Estimates for ideal, clean interfaces

compound  method  remark  work of separation W_sep [J m⁻²]
cubic ZrRh3 (100)/orthorhombic HfTe5 (010) junction  surrogate r2SCAN+rVV10  -  1.71
tetragonal BiOCl (001)/antiperovskite K3OI (100) junction  surrogate r2SCAN+rVV10  -  0.51
cubic GaP (110)/cubic CoAl2O4 (100) junction  surrogate r2SCAN+rVV10  -  2.05
cubic ScPt (111)/hexagonal SrPd5 (11-21) junction  surrogate r2SCAN+rVV10  -  3.07
body-centered tetragonal In (110)/rhombohedral KLaTe2 (01-12) junction  surrogate r2SCAN+rVV10  this method failed a lab check: work of separation  0.49
cubic RuAl (100)/tetragonal BaO2 (110) junction  surrogate r2SCAN+rVV10  this method failed a lab check: work of separation  2.18
film of CuPd (110) on tungsten carbide-type MoC (10−11)  surrogate r2SCAN+rVV10  this method has passed no lab check, and failed one on pairs that react  3.49
Pm-3m TiTc(111) on Fm-3m Na2O(111)  surrogate r2SCAN+rVV10  this method failed a lab check: work of separation  1.55